* ordered Mg$_{1.5}$Zn$_{4.5}$Al [Immm]: ML-r2SCAN meta-GGA reflectance (dip in reflectance) 74.3 %
* Y2MoWN6 [Pnma]: ML-r2SCAN meta-GGA distance to the next valence band 0.021 eV